Calculated results with some random noise added

Compound, Space group, System, Method, Result
bixbyite Y2O3, -, Ge atom at an interstitial site in the 0 charge state, approximate HSE06, rate-limiting migration barrier (in all three dimensions) 1.23 eV
HfO2, Pca21, "S(i) in charge state -2, polar orthorhombic", approximate r2SCAN, diffusion barrier (along [0 0 1]) 1.06 eV